# Neural-network predictions for possibly hypothetical materials (not first-principles results)

PtYC₂ (Cc)
functional: ML-r²SCAN
reflectance at 450 nm: 36 %

PaCe₂S₆ (Immm)
functional: ML-r²SCAN
reflectance at 450 nm: 33 %